Estimated by a model fitted to DFT

Within ML-predicted r2SCAN+rVV10, technetium (0001) [P6$_{3}$/mmc]/V$_{3}$Sb (110) [Pm$\bar{3}$n] is found to have an interface separation energy of 5.52 J/m².